# Surrogate-model predictions for known or invented materials (not first-principles results)

| Compound | Method | Remark | Electron barrier from the first layer into the second [eV] |
|---|---|---|---|
| junction between In0.25Al0.75As0.75P0.25 and In0.5625Ga0.4375As0.8125P0.1875, strained to GaAs (001) | ML-HSE06 + SOC | this method failed a lab check | -0.47 |
| junction between magnesium sulfide and AlGaAs (31.25% Al), strained to In0.0625Al0.9375As (001) | ML-HSE06 + SOC | this method failed a lab check | -0.28 |
| junction between In0.0625Al0.75Ga0.1875N and AlGaN (43.75% Al), strained to Mg0.1875Zn0.8125O (0001) | ML-HSE06 + SOC | this method failed a lab check | -0.20 |
| junction between In0.5Ga0.5As0.4375P0.5625 and InAlP (62.5% In), strained to InP (001) | ML-HSE06 + SOC | this method failed a lab check | 0.51 |
| junction between SiGe (59.375% Ge) and SiGe (50% Ge), strained to GaAs (110) | ML-HSE06 + SOC | this method failed a lab check | -0.05 |
| In0.0625Al0.9375N/Al0.5625Ga0.4375N on GaN(0001) | ML-HSE06 + SOC | this method failed a lab check | -0.32 |
| In0.125Al0.375Ga0.5As0.5625P0.4375/In0.0625Al0.9375As on InP(001) | ML-HSE06 + SOC | this method failed a lab check | 0.01 |
| junction between InAlP (18.75% In) and InGaP (12.5% In), strained to GaP (110) | ML-HSE06 + SOC | this method failed a lab check | 0.50 |